According to ML-r2SCAN meta-GGA, In14Mo2As8S9 [R-3m, #166] has a shear modulus of 26.6 GPa.